These calculated values have been blurred a little, so none is exact

At the approximate DFT-HSE06 level, a defect pair of an oxygen vacancy and niobium on the hafnium site in monoclinic hafnium(IV) oxide (space group P2₁/c, #14) shows a binding energy (positive if they attract) (Nb_Hf(-1) + v_O(-2) → Nb_Hf–v_O(-3)) of 0.48 eV.